# Machine-learning estimates

Formula  Space group  System  Method  Remark  Result
SrSiAs2  #122  -  ML-r2SCAN and r2SCAN+rVV10  -  total (electronic + ionic) dielectric constant 18.1
SrZn2As  #166  (11-26) surface  ML-r2SCAN meta-GGA  -  E_vac − EF 3.18 eV
Hf3Fe gate on a-HfO2  -  -  ML-r2SCAN meta-GGA  a learned potential made the glass  ideal work of separation with unrelaxed surfaces 3.69 J m⁻²
junction between β-(Al0.625Ga0.375)2O3 and β-(In0.125Ga0.875)2O3 (substrate: β-Al1.25In0.25Ga0.5O3(010))  -  -  an ML model of a dielectric-dependent hybrid + spin-orbit coupling  this method failed a lab check  conduction band lineup (β-In0.25Ga1.75O3 measured from β-Al1.25Ga0.75O3) -1.60 eV
Pb3Sc gate on a-HfO2  -  -  ML-r2SCAN meta-GGA  a learned potential made the glass  ideal work of separation with unrelaxed surfaces 1.50 J m⁻²
Ga2AlTe3  C2/m  (20-1) surface  ML-r2SCAN meta-GGA  -  surface energy γ 0.05 J m⁻²
Ni3Si on amorphous ZrO2  -  -  ML-r2SCAN meta-GGA  a learned potential made the glass; this method failed a lab check  effective work function 4.27 eV
junction between KTa0.5Nb0.5O3 and PbTiO3 (substrate: NdGaO3(001))  -  -  an ML model of a dielectric-dependent hybrid + spin-orbit coupling  this method failed a lab check  conduction band lineup (PbTiO3 measured from KTa0.5Nb0.5O3) 0.26 eV
Ga4Al5Sb9  #5  -  ML-r2SCAN+rVV10  -  rigidity modulus 33.5 GPa
monoclinic Cu2SnS3(010)/tetragonal FeGa3(111)  -  -  ML-r2SCAN+rVV10 with HSE06 band edges  -  valence band lineup (Cu2SnS3 measured from FeGa3) 0.10 eV
NaMnO2  #2  -  ML-r2SCAN+U  -  rigidity modulus 63 GPa
HfFeB4  Cmmm  (010) surface  ML-r2SCAN meta-GGA  -  E_vac − EF 4.63 eV
La2Hf3In2S4O9  #57  -  ML-r2SCAN meta-GGA  -  conduction-band effective mass 0.86 m_e
Mn2FeO5  #63  (1 1 2) surface  ML-RPBE  -  H adsorption energy (RPBE) -0.86 eV
Al3TeS2  #8  temperature: 300  ML-r2SCAN meta-GGA  -  mean κ_lat at 300 K with no phonon–isotope scattering (r2SCAN phonon BTE) 10.4 W/m·K
YInS3  #194  -  ML-r2SCAN+U  -  formation energy -1.50 eV/atom
P6/mmm TiB2(10-11) on P21/c Pb2O3(10-1)  -  -  ML-r2SCAN+rVV10  this method failed a lab check  work per unit area to separate the interface into two free surfaces 3.49 J m⁻²
CuTa2(P2O7)3  #14  temperature: 300  ML-r2SCAN meta-GGA  -  mean κ_lat at 300 K with no phonon–isotope scattering (r2SCAN phonon BTE) 1.20 W/m·K
Cs3GaP2  P-4c2  neutral Ga vacancy, Ga-rich  ML-r2SCAN meta-GGA  -  E_f 2.39 eV
NiTi11O24  #13  -  ML-r2SCAN+U  -  formation energy -3.10 eV/atom
RbInSe2  #122  neutral V_Rb center, at the Rb-rich extreme  ML-r2SCAN+rVV10  -  E_f 3.76 eV
Ac3SbO3  #12  -  ML-r2SCAN meta-GGA  -  total (electronic + ionic) dielectric constant 25.6
CoAuGe2  #12  (1 0 0) surface  an ML model of the study of adsorption in HSE06+D4 (starting from r2SCAN's structures)  -  F adsorption energy (HSE06+D4) -0.33 eV
junction between InGaAs (56.25% In) and In0.9375Al0.0625As0.5P0.5 (substrate: Zn0.75Cd0.25Se(001))  -  -  ML-HSE06 + spin-orbit coupling  this method failed a lab check  conduction band lineup (In0.9375Al0.0625As0.5P0.5 measured from In0.5625Ga0.4375As) 0.14 eV
GaAl2As3  #36  -  ML-r2SCAN meta-GGA  -  bulk modulus 74 GPa
junction between La0.5Y0.5ScO3 and SrSnO3 (substrate: LaScO3(001))  -  -  an ML model of a dielectric-dependent hybrid + spin-orbit coupling  this method failed a lab check  valence band lineup (La0.5Y0.5ScO3 measured from SrSnO3) 0.65 eV
MgBeSn2As4  #82  O_As center, at the allowed chemical potentials that minimize its formation energy  ML-r2SCAN+rVV10 with HSE06 band edges  further charges may be stable  formation energy (EF = Eg/2) 3.15 eV
bilayer VZr2Te3  -  -  ML-r2SCAN+rVV10  this method failed a lab check  energy per unit area required to separate the layers 0.394 J m⁻²
YC2 on O-terminated diamond(111)  -  -  ML-r2SCAN meta-GGA  -  interfacial energy -5.20 J m⁻²
YAu3Zn3  #148  (01-12) surface  ML-r2SCAN meta-GGA  -  O adsorption energy (r2SCAN) -1.25 eV
crystalline ReTaN2 gate on a-ZrO2  -  -  ML-r2SCAN meta-GGA  a learned potential made the glass; this method failed a lab check  effective work function 4.33 eV
Y2InSbO7  #74  -  ML-r2SCANh  without LO-TO splitting  highest phonon wavenumber at q = 0 (without LO–TO splitting) 793 cm-1